crystal & theory & result \\
\hline
Zn(0001) on an In2O3(0001) (corundum type) substrate & ML-r²SCAN+rVV10 with HSE06 band edges & Ec − EF at the interface -0.38 eV \\
CrB-type ZrCu (010) surface & ML-r2SCAN meta-GGA & work function 3.60 eV \\